Machine-learning estimates, not calculations

Cu$_{2}$MgSiS$_{4}$(010) on Y$_{3}$TaO$_{7}$(110) by estimated r2SCAN+rVV10 => work of separation 0.9 J/m²